{"formula": "La4ZnMgS8", "sg": "No. 160", "xc": "ML-HSE06 hybrid DFT", "estimated E_gap [eV]": 2.7}
{"formula": "Rb2SeBr4Cl2", "sg": "No. 139", "xc": "ML-HSE06 hybrid DFT", "estimated E_gap [eV]": 2.4}
{"formula": "Cs2RbPaS4", "sg": "P2/m", "xc": "ML-HSE06 hybrid DFT", "estimated E_gap [eV]": 2.6}
{"formula": "RbK2HfCl6", "sg": "R3", "xc": "ML-HSE06 hybrid DFT", "estimated E_gap [eV]": 1.7}
{"formula": "Cs3FrH4", "sg": "No. 139", "xc": "ML-HSE06 hybrid DFT", "estimated E_gap [eV]": 2.8}
{"formula": "HgLa2O4", "sg": "No. 62", "xc": "ML-HSE06 hybrid DFT", "estimated E_gap [eV]": 3.9}
{"formula": "GaB2P3", "sg": "No. 14", "xc": "ML-HSE06 hybrid DFT", "estimated E_gap [eV]": 0.9}
{"formula": "Rb2Y2NpS6", "sg": "C2/m", "xc": "ML-HSE06 hybrid DFT", "estimated E_gap [eV]": 3.0}
{"formula": "Sr8Sb3H2Br9", "sg": "No. 19", "xc": "ML-HSE06 hybrid DFT", "estimated E_gap [eV]": 2.0}
{"formula": "Zn2SiS4", "sg": "No. 4", "xc": "ML-HSE06 hybrid DFT", "estimated E_gap [eV]": 3.9}
{"formula": "ZnMgLi8H6N6", "sg": "No. 122", "xc": "ML-HSE06 hybrid DFT", "estimated E_gap [eV]": 3.7}
{"formula": "TiMoO4F2", "sg": "P21/m", "xc": "ML-HSE06 hybrid DFT", "estimated E_gap [eV]": 3.7}
{"formula": "PaSrNaO4", "sg": "No. 74", "xc": "ML-HSE06 hybrid DFT", "estimated E_gap [eV]": 5.2}
{"formula": "Fe2SO6", "sg": "Pnnm", "xc": "ML-HSE06 hybrid DFT", "estimated E_gap [eV]": 3.2}
{"formula": "SnLi2S3", "sg": "No. 36", "xc": "ML-GW (G₀W₀@r2SCAN)", "estimated E_gap [eV]": 4.0}
{"formula": "PdZnO4", "sg": "No. 14", "xc": "ML-HSE06 hybrid DFT", "estimated E_gap [eV]": 0.9}
{"formula": "Pb9InLiBa2Cl26", "sg": "No. 143", "xc": "ML-HSE06 hybrid DFT", "estimated E_gap [eV]": 4.2}
{"formula": "Cr2Ca3TlO8", "sg": "No. 6", "xc": "ML-HSE06 hybrid DFT", "estimated E_gap [eV]": 1.2}
{"formula": "C7H7CeN2O8", "sg": "No. 2", "xc": "ML-HSE06 hybrid DFT", "estimated E_gap [eV]": 2.5}
{"formula": "NbAuLi2Se4", "sg": "No. 82", "xc": "ML-HSE06 hybrid DFT", "estimated E_gap [eV]": 2.1}
{"formula": "Nb2Ba3O8", "sg": "No. 166", "xc": "an ML model of an optimally tuned hybrid with spin-orbit coupling", "estimated E_gap [eV]": 7.1}
{"formula": "MoBaSe3S6", "sg": "No. 1", "xc": "ML-HSE06 hybrid DFT", "estimated E_gap [eV]": 1.7}
{"formula": "NiZnLiO3", "sg": "No. 36", "xc": "ML-HSE06 hybrid DFT", "estimated E_gap [eV]": 1.8}
{"formula": "RhAg9Si10P20", "sg": "No. 82", "xc": "ML-DD-r2SCANH with spin-orbit coupling", "estimated E_gap [eV]": 0.8}
{"formula": "W3CaO9", "sg": "No. 11", "xc": "ML-HSE06 hybrid DFT", "estimated E_gap [eV]": 0.0}
{"formula": "ThOFH", "sg": "No. 11", "xc": "ML-HSE06 hybrid DFT", "estimated E_gap [eV]": 5.2}
{"formula": "LaAlP2", "sg": "I-42d", "xc": "ML-HSE06+D3", "estimated E_gap [eV]": 1.0}
{"formula": "TaCe2RbO6", "sg": "No. 2", "xc": "ML-HSE06 hybrid DFT", "estimated E_gap [eV]": 3.0}
{"formula": "Ba8Te3SeCl8", "sg": "No. 1", "xc": "ML-HSE06 hybrid DFT", "estimated E_gap [eV]": 3.4}
{"formula": "CoSF", "sg": "No. 12", "xc": "ML-HSE06 hybrid DFT", "estimated E_gap [eV]": 2.3}
{"formula": "InZnRhSr", "sg": "No. 160", "xc": "ML-HSE06 hybrid DFT", "estimated E_gap [eV]": 0.0}
{"formula": "CuTaZrS4", "sg": "Imma", "xc": "ML-HSE06 hybrid DFT", "estimated E_gap [eV]": 0.0}